Machine-learning estimates for possibly hypothetical materials (not first-principles results):

[ML-r2SCAN with HSE06 band edges] β-Ga₂O₃(001) contacted by Cu₂Sb (remark: this method failed a lab check): n-type Schottky barrier = 1.1 eV
[ML-r2SCAN+rVV10] As2 Cs2 Mg1 Yb1 (P4̄m2): elastic shear modulus = 14 GPa
[ML-r2SCAN+rVV10] K3Tb2SbS6 (C2/m): hole effective mass = 2.2 m₀
[ML-HSE06 + SOC] InAs0.625P0.375/Al0.4375Ga0.5625As0.5Sb0.5 on In0.3125Ga0.6875As(110) (remark: this method failed a lab check): band offset CBM(second layer) − CBM(first layer) = 0.8 eV